{"formula": "P-4m2 InGaP2(100) [zincblende (110)] on Pnnm PtO2(100)", "xc": "ML-r2SCAN+rVV10", "potential step due to the interface dipole [eV]": -2.2}
{"formula": "R-3 ZnGeO3(0001) on Fm-3m NaI(100)", "xc": "ML-r2SCAN+rVV10", "potential step due to the interface dipole [eV]": 0.1}